Surrogate-model predictions

We ran ML-predicted r2SCAN+rVV10 on a film of YP(100) [Fm$\bar{3}$m] on Cu$_{3}$Au(100) [Pm$\bar{3}$m] and found that its work of separation is 2.14 J/m². We ran ML-predicted r2SCAN+rVV10 on a film of HfTe$_{5}$(010) [Cmcm] on RbYS$_{2}$(11$\bar{2}$0) [R$\bar{3}$m] (remark: this method failed a lab check: work of separation) and found that its work of separation is 0.32 J/m². We ran ML-predicted r2SCAN+rVV10 on a film of Ir(111) [Fm$\bar{3}$m] on YB$_{4}$(100) [P4/mbm] and found that its work of separation is 3.52 J/m². We ran ML-predicted r2SCAN+rVV10 on a film of Cs$_{2}$Se$_{3}$(010) [Cmc2$_{1}$] on Ca$_{3}$WO$_{6}$(001) [P2$_{1}$/c] and found that its work of separation is 0.45 J/m². We ran ML-predicted r2SCAN+rVV10 on Nb$_{2}$C(01$\bar{1}$2) covered by Nb(110) (remark: this method has passed no lab check, and failed one on pairs that react) and found that its work of separation is 3.69 J/m². When a film of KMgH$_{3}$(110) [Pm$\bar{3}$m] on CdP$_{2}$(100) [Pna2$_{1}$] is calculated with ML-predicted r2SCAN+rVV10, the work of separation is 0.81 J/m². When I4/mmm Li2CN2(101) on R-3m MgAl2Se4(0001) is calculated with ML-predicted r2SCAN+rVV10, the work of separation is 0.28 J/m². When polar orthorhombic hafnia-type HfO$_{2}$(100) covered by Sc(0001) is calculated with ML-predicted r2SCAN+rVV10 (remark: this method failed a lab check: a work of adhesion's change between two substrates), the work of separation is 2.44 J/m². We ran ML-predicted r2SCAN+rVV10 on a film of NbGa$_{3}$(112) [I4/mmm] on VIr$_{3}$(110) [Pm$\bar{3}$m] and found that its work of separation is 4.39 J/m². We ran ML-predicted r2SCAN+rVV10 on a film of HoTl(110) [Pm$\bar{3}$m] on WC(10$\bar{1}$0) [P$\bar{6}$m2] and found that its work of separation is 3.2 J/m². When a film of HfSe$_{3}$(10$\bar{1}$) [P2$_{1}$/m] on HfO$_{2}$(100) [P4$_{2}$/nmc] is calculated with ML-predicted r2SCAN+rVV10, the work of separation is 0.87 J/m². When a film of Ni$_{3}$C(11$\bar{2}$3) [R$\bar{3}$c] on Co(10$\bar{1}$0) [P6$_{3}$/mmc] is calculated with ML-predicted r2SCAN+rVV10, the work of separation is 4.2 J/m².